crystal	space group	theory	remark	result
CsNdO2	R-3m	ML-r2SCAN+rVV10	4f levels left out	band gap pressure coefficient -10 meV/GPa
In2Sb2IrPtO12	P42nm	ML-r2SCAN shifted to the HSE06 gap	-	long-wavelength index of refraction 2.32